lanthanum manganese germanide LaMnGe2 in Cmcm, migration of the Ge vacancy, path: the easiest by ML-r2SCAN on a learned potential's paths → Em 0.73 eV
Si3As2P6 in R-3m, P interstitial migration, path: the easiest by ML-r2SCAN+rVV10 on a learned potential's paths → Em 0.66 eV
cesium strontium yttrium arsenide CsSr4YAs4 in P2/m, Y interstitial migration, ion charge: 1, path: the easiest by ML-r2SCAN+rVV10 on a learned potential's paths → Em 0.98 eV
SrZr5O11 in Pnnm, Zr migration by the vacancy mechanism, charge: 3, path: the easiest by ML-r2SCAN on a learned potential's paths → Em 2.49 eV